Predictions of a model fitted to DFT for real and hypothetical materials (not simulated directly).

Ta$_{6}$InSi$_{2}$ (Immm, #71) by ML-r2SCAN => ΔH$_{f}$ -0.29 eV/atom